Within ML-r2SCAN meta-GGA, Rh₈Pt₂In (C2/m, monoclinic) is found to have a Drude plasma energy ħΩ_p of 3.8 eV.

Within ML-r2SCAN meta-GGA, Sc₇Ru₃ (C2/m, monoclinic) is found to have a Drude plasma energy ħΩ_p of 2.1 eV.

Within ML-r2SCAN meta-GGA, Ba₆UMn₂Cu₉Ag₃ (P-3m1, trigonal) is found to have a Drude plasma energy ħΩ_p of 2.1 eV.

Al10VGe2Ir3 (C2) was studied in ML-r2SCAN meta-GGA, where its Drude plasma energy ħΩ_p equals 2.0 eV.

Mg₂VRh₅B₂ (P4/mbm, tetragonal) was studied in ML-r2SCAN meta-GGA, where its Drude plasma energy ħΩ_p equals 2.8 eV.

LiMgPdAl (P63mc) was studied in ML-r2SCAN meta-GGA, where its Drude plasma energy ħΩ_p equals 6.9 eV.

Within ML-r2SCAN meta-GGA, LiIrMo (P4/nmm) is found to have a Drude plasma energy ħΩ_p of 4.9 eV.

Ti₇Mn₅Sb₁₄Pd₈ (P-3m1, trigonal) was studied in ML-r2SCAN meta-GGA, where its Drude plasma energy ħΩ_p equals 2.2 eV.

SrCa2In2Ge (Cmcm) was studied in ML-r2SCAN meta-GGA, where its Drude plasma energy ħΩ_p equals 2.5 eV.

NbMnB₃ (Cmcm, orthorhombic) was studied in ML-r2SCAN meta-GGA, where its Drude plasma energy ħΩ_p equals 3.4 eV.

Within ML-r2SCAN meta-GGA, ScCoIrP2 (P4/mcc) is found to have a Drude plasma energy ħΩ_p of 3.4 eV.

Within ML-r2SCAN meta-GGA, NbScAl (I4mm) is found to have a Drude plasma energy ħΩ_p of 3.7 eV.

Sr₃Y₃Ga₂Cu₄ (C2/m, monoclinic) was studied in ML-r2SCAN meta-GGA, where its Drude plasma energy ħΩ_p equals 2.3 eV.

AuSc₃Ni₈ (P3m1, trigonal) was studied in ML-r2SCAN meta-GGA, where its Drude plasma energy ħΩ_p equals 2.6 eV.

RuRh2IrGa4 (R-3m) was studied in ML-r2SCAN meta-GGA, where its Drude plasma energy ħΩ_p equals 4.9 eV.

Ba₃Pd₃Fe₈ (Immm, orthorhombic) was studied in ML-r2SCAN meta-GGA, where its Drude plasma energy ħΩ_p equals 2.5 eV.